{"formula": "In0.125Ga0.875As0.1875Sb0.8125/AlGaSb (31.25% Al) heterostructure, coherently strained to (001)-oriented GaAs0.0625Sb0.9375", "xc": "ML-HSE06+SOC", "remark": "this method failed a lab check", "conduction-band edge of Al0.3125Ga0.6875Sb above that of In0.125Ga0.875As0.1875Sb0.8125 [eV]": 0.54}